Throughout this document, values are a machine-learned model's estimates of what the named functional would produce, not calculations or measurements. Some random noise has been added.

The predicted neutral binding energy (referenced to the two isolated neutral defects, positive if pairing is favoured) for W at a site normally held by Mo and one F atom adsorbed on the sheet in adjacent positions in the 1L MoS2 lattice, using estimated HSE, is 1.60 eV.
The estimated HSE binding energy (positive if they attract) (between neutral defects) for a pair made of the tantalum interstitial and sodium replacing silicon in zinc-blende Si₀.₅Ge₀.₅ (F4̄3m, an ordered alloy) is 2.43 eV.
In the case of the Se3V cluster in silicon (Si) with a single Al interstitial attached, the neutral-interstitial binding energy from estimated HSE is 2.5 eV.
The estimated r²SCAN result for the segregation energy (negative when the best interface site is more stable than a site inside the semiconductor) of substitutional Bi at the NbGe2/Si (111) interface (remark: an idealized interface) is -1.8 eV.
We report the estimated HSE pairing energy (isolated neutral defects minus neutral pair, positive if bound) for a complex of substitutional Sn on the Mo site and Ba occupying one Mo site at nearest-neighbour separation in 1L MoSe2 as 1.2 eV.
Result for the Scᵢ–Bi_O pair in α-quartz GeO₂, estimated HSE level, E_b (> 0 is attractive) for neutral defects: about 1.73 eV.
As for an Au–Sc defect pair (Au_Ge–Sc_i) in zinc-blende Si0.5Ge0.5 (an ordered alloy), the binding energy Eb (isolated defects minus complex) for neutral pair from neutral constituents with estimated HSE comes out at 2.0 eV.
Estimated r²SCAN | Si on the Ge sublattice sitting between the Nb3Ge film and the Ge (110) surface (remark: an idealized interface) | interfacial segregation energy (energy at the preferred interface site, taking the semiconductor interior as zero) | about -0.25 eV
Going by estimated HSE, the interstitial detachment energy (cost of moving the added interstitial far from the cluster, all species neutral) for an interstitial S atom bound to a monovacancy with two Mg substituted in its first shell in diamond cubic Si should be 4.7 eV.
Evaluating the solute segregation energy (energy with the dopant at its preferred interface site less that with it in the semiconductor) for an extra Na atom between lattice sites at the junction of ScIr (relaxed from COD 1537629) and Si (111) (remark: an idealized interface) with estimated r²SCAN gives about 0.0 eV.
For an extra H atom between lattice sites trapped by the vacancy-dopant cluster Te4V in Si-I, estimated HSE gives the interstitial binding energy (relative to the existing neutral cluster and a distant neutral interstitial, positive if bound) as 0.58 eV.
